Estimates, from a fitted model

# ML-estimated elastic constant C44 [GPa]; ML-estimated linear thermal expansion coefficient [10⁻⁶/K]; ML-estimated formation enthalpy [eV/atom]
Al1.75Pt2.25, 71, 10.8, -1.0
In0.05Al0.95Sb, 40, 4.4, -0.24
Eu3Cr2Ni2Pd4, 34, 14.4, -0.42
LuHf13 (#226), 52, 6.7, -0.06
rubidium calcium chloride (RbCaCl3), 9, 29.8, -2.6
Ba0.6Zn1.4N (#166), 33, 14.8, -0.39
Co0.85Cr0.15S0.89, 61, 12.2, -0.57
CoCu, 100, 14.8, 0.07